Surrogate-model predictions

| Crystal | Space group | System | Theory | Result |
|---|---|---|---|---|
| zinc-blende CdTe | - | Cl on Te's site next to Si on Cd's site | estimated HSE06 | binding energy of the +1 complex 0.66 eV |
| 4H-SiC | - | one Sn atom in place of a host Si atom in the first coordination shell of Na at a site normally held by Si | ML-estimated HSE06 | binding energy of the complex formed via Na_Si(-3) + Sn_Si(0) → Na_Si–Sn_Si(-3) -0.15 eV |
| HfSiO4 | I41/amd | complex of a Lu_Si substitution and rhenium at a hafnium site | surrogate HSE06 | binding energy, neutral complex from neutral partners 3.74 eV |
| zinc-blende SiGe | F-43m | Pd_Ge-V_Ge pair, an ordered alloy | ML-predicted HSE06 | reaction energy gain for Pd_Ge(0) + v_Ge(-1) → Pd_Ge–v_Ge(-1) 1.17 eV |
| low quartz (SiO2) | - | nearest-neighbor pair of a Zn_Si substitution and substitutional N on the O sublattice | estimated HSE06 | binding energy (positive if they attract) (N_O(+1) + Zn_Si(+1) → N_O–Zn_Si(+2)) 3.87 eV |
| zircon, ZrSiO4 | - | Cr at an interstitial site paired with substitutional Y on the Si site at nearest-neighbour distance | ML-predicted HSE06 | complex binding energy for total charge 0 0.81 eV |
| polar orthorhombic HfO2 | - | nearest-neighbour pair of a vacancy left by a missing Hf atom and a vacancy on the Hf sublattice | ML-HSE06 | complex binding energy for total charge 0 1.51 eV |
| wurtzite ZnO | - | V_O vacancy beside Mo substituting for Zn | ML-predicted HSE06 | stabilization energy of the pair in Mo_Zn(+2) + v_O(0) → Mo_Zn–v_O(+2) 0.18 eV |
| InGaZnO4 | P2/m | first-neighbour pair formed by a single Co interstitial and substitutional N on the O site, an ordered alloy | ML-estimated HSE06 | charge-conserving binding energy for N_O(+4) + Co_i(+2) → N_O–Co_i(+6) -2.04 eV |
| 2H-MoS2 | - | F in place of one S atom next to Fe replacing a Mo atom | estimated HSE06 | pair binding energy (F_S(0) + Fe_Mo(0) → F_S–Fe_Mo(0)) 0.07 eV |
| In0.5Ga0.5As, with In and Ga in alternate (001) planes (the real alloy is mostly random) | - | nearest-neighbour configuration of the Li_In substitutional defect and Si substituting for In | surrogate HSE06 | reaction energy gain for Li_In(-2) + Si_In(+1) → Li_In–Si_In(-1) 0.56 eV |
| ZnTe | F-43m | one Fe atom in an interstitial position paired with N at a site normally held by Te at nearest-neighbour distance | ML-HSE06 | binding energy for all-neutral constituents 1.57 eV |
| monoclinic ZrO2 | - | nearest-neighbour configuration of Nb substituting for Zr and one Ta atom in place of a host Zr atom | ML-HSE06 | equilibrium binding energy at mid-gap -0.1 eV |
| fluorite CaF2 | - | 1NN complex of Zr on the Ca sublattice with substitutional In on the Ca site | ML-predicted HSE06 | binding energy (positive if they attract) (In_Ca(+1) + Zr_Ca(+2) → In_Ca–Zr_Ca(+3)) -0.53 eV |
| beta-Si3N4 | - | Li occupying one Si site directly beside a vacancy on the Si sublattice | ML-HSE06 | binding energy for Li_Si(-1) + v_Si(0) → Li_Si–v_Si(-1) 2.02 eV |
| C | Fd-3m | F_i interstitial beside magnesium substituting for carbon | estimated HSE06 | binding energy for Mg_C(-2) + F_i(-1) → Mg_C–F_i(-3) -1.09 eV |